Approximate values from a learned model for materials that may not exist (not calculations):

We ran ML-r2SCAN on La in Al at 900 K and found that its free energy change per solute atom on segregation from the bulk to grain boundaries is -1.78 eV. We ran ML-RPBE on Rh₅Ni₈ (311̄) (space group C2/m, #12) and found that its RPBE adsorption energy of C is 1.81 eV. When amorphous Si63Al37 oxynitride with 46% N is calculated with ML-r²SCAN+rVV10 (remark: a learned potential made the glass), the formation energy is -2.10 eV per atom. When BaSr3Ca2Sc2As6 (space group Pm) is calculated with ML-r2SCAN, the bulk modulus K is 44.0 GPa. When a film of Au₂Ga on GaN(0001̄) is calculated with ML-r²SCAN with HSE06 band edges (remark: this method failed a lab check), the E_c − E_F at the interface is 1.28 eV. When SrSe₂ (001) (space group C2/m, #12) (from the bulk band edges) is calculated with ML-HSE06, the E_vac − E_VBM is 5.08 eV. When LiYMg₇Sn₃O₁₆ (space group P3̄m1, #164) is calculated with ML-r2SCAN, the bulk modulus K is 133 GPa. When a film of YSn₃ on InAlAs₂(001) is calculated with ML-r2SCAN, the interface energy is -0.05 J m-2. When Y on Ge's site in CaGeO3 (space group P-1) is calculated with ML-HSE06 (remark: further charges may be stable), the charge-state transition level (0/−) referenced to the VBM is 1.52 eV. When monolayer WSSe (Se side down) on Pd(100) is calculated with ML-r²SCAN+rVV10 with HSE06 band edges (remark: this method failed a lab check), the E_c − E_F at the interface is 1.25 eV. We ran ML-r²SCAN+rVV10 with HSE06 band edges on a Se-on-Cd antisite defect (Se_Cd) in BaCaCdSe₃ (space group P2₁/c, #14) (remark: further charges may be stable) and found that its charge-state transition level (0/−) referenced to the VBM is 1.57 eV. We ran ML-r2SCAN on TlAg₂BSe₂O₉ (space group C2/m, #12) and found that its E_f is -0.94 eV per atom.